To the reader: each result here is what a machine-learned model estimates the named functional would give, not a calculation or measurement. Some random noise has been added.

The ML-predicted HSE06 total binding energy (energy released on assembling the neutral cluster from isolated neutral defects) for a cluster of three S and one Mg substituted next to a vacancy in silicon is 9.6 eV.
The ML-predicted HSE06 value of the pair dissociation energy (energy needed to split the neutral pair into isolated neutral defects) for S substituting for O and the H_O substitutional defect in adjacent positions in the BeO lattice is 0.4 eV.
At the ML-predicted r2SCAN level, the segregation energy (best interface site versus semiconductor bulk, negative values favour pile-up) for Cd (hcp) on Si(001) with the Se-on-Si substitution at the interface (remark: an idealized interface) is -2.3 eV.
In this work, the interfacial work of separation (both surfaces relaxed, impurity retained by the one that binds it more strongly) for the Sr(111)/N-ended Ta2N(-12-11) (ε-Fe2N structure) boundary decorated with S at 9.8 atoms per nm² (remark: this method has passed no lab check, and failed one on pairs that react) at the ML-predicted r2SCAN+rVV10 level is 0.8 J/m².
Evaluating the relaxed interfacial work of separation for the Cu(111)/ZnTiO3(0001) (ilmenite structure) boundary decorated with N at 1/2 monolayer coverage (remark: not checked against measurements) with ML-predicted r2SCAN gives 0.0 J/m².
For interstitial F at the amorphous Y2O3/Si(001) interface (remark: an idealized interface; a learned potential made the glass), the dopant segregation energy expected from ML-predicted r2SCAN is -2.3 eV.
The predicted relaxed work of adhesion for a film of Ni(111) on Hf-ended SrHfO3(101) (orthorhombic perovskite structure) with S at a dose of 9.8e14 cm^-2 at the interface (remark: not checked against measurements), using ML-predicted r2SCAN, is about 0.0 J/m2.
The ML-predicted HSE06 number for the neutral complex binding energy of the nearest-neighbour configuration of Ca occupying one Ge site and substitutional Ga in Ge (Fd-3m) is 0.4 eV.
This section concerns Ru(0001) on Nb2O5(111) (B-type pentoxide structure) with a sheet density of 1.2e15 B atoms per cm² between them (remark: this method failed a lab check: a work of adhesion's change between two substrates), whose work of separation (relaxed, with the impurity staying on whichever surface gives the lower energy) in ML-predicted r2SCAN+rVV10 is about 1.45 J/m2.
In this work, the relaxed separation work for the Bi(0001)-on-HfSi2(111) (C49 structure) interface carrying S at an areal density of 5.3 nm^-2 (remark: this method has passed no lab check, and failed one on pairs that react) at the ML-predicted r2SCAN+rVV10 level is about 0.48 J/m2.
For a system consisting of a cluster of one S and three In substituted next to a vacancy in Ge (Fd-3m), the ML-predicted HSE06 total binding energy (fully separated minus clustered, neutral charge states throughout) is 4.9 eV.
Evaluating the energy of segregation (dopant at the optimal interface site minus dopant in the semiconductor) for substitutional As at an interface site in the ErAs/Si(001) stack (remark: an idealized interface) with ML-predicted r2SCAN gives about -0.5 eV.
